Rough figures, taken from calculations and perturbed at random.

Within the approximate HSE06 approximation, the maximum E_saddle among steps that move the dopant for the F–vacancy pair moving on the N sublattice in zinc blende BN (triply positive) (remark: The guest and the vacancy have formal charges of one sign, so they may repel, and be kept together only by the definition) takes the value 3.95 eV.
Within approximate r2SCAN, the maximum E_saddle among steps that move the dopant for the Mo–vacancy pair moving on the Ir sublattice in Ir comes to about 3.2 eV.
With approximate HSE06, the maximum E_saddle among steps that move the dopant for Be migration by the vacancy mechanism in ZnS (F-43m, zinc-blende, on Zn's site, paired with a vacancy of Zn, charge -2) is about 1.9 eV.
With exchange and correlation described by approximate HSE06, the maximum E_saddle among steps that move the dopant for the C–vacancy pair moving on the Si sublattice in Si (singly negative, unpaired electrons: 1) is 2.6 eV.
Estimated maximum E_saddle among steps that move the dopant for the Nb–vacancy pair moving on the Ge sublattice in rutile GeO₂ (triply negative) (approximate HSE06): 3.33 eV.
For the In–vacancy pair moving on the Ga sublattice in Ga1 N1 (triply negative), we find the approximate r2SCAN maximum E_saddle among steps that move the dopant to be about 0.86 eV.
System: the Ga–vacancy pair moving on the Ni sublattice in Ni; functional: approximate r2SCAN; maximum E_saddle among steps that move the dopant: 0.9 eV.
For reference, the approximate HSE06 maximum E_saddle among steps that move the dopant for the F–vacancy pair moving on the O sublattice in rhombohedral LiTaO₃ (triply positive) (remark: The guest and the vacancy have formal charges of one sign, so they may repel, and be kept together only by the definition) is 0.1 eV.
Turning to the In–vacancy pair moving on the Zr sublattice in monoclinic ZrO₂ (net charge -5) (remark: The guest and the vacancy have formal charges of one sign, so they may repel, and be kept together only by the definition), the approximate r2SCAN maximum E_saddle among steps that move the dopant amounts to 2.15 eV.
Approximate r2SCAN maximum E_saddle among steps that move the dopant for the Fe–vacancy pair moving on the B sublattice in zinc blende BN (triply negative, unpaired electrons: 1): 1.92 eV.
As for the Mg–vacancy pair moving on the Cd sublattice in Cd1 Te1 (doubly negative), the maximum E_saddle among steps that move the dopant with approximate HSE06 comes out at about 1.19 eV.
In the case of the Ti–vacancy pair moving on the Ga sublattice in Ga1 Sb1 (doubly negative), the maximum E_saddle among steps that move the dopant from approximate HSE06 is 0.62 eV.
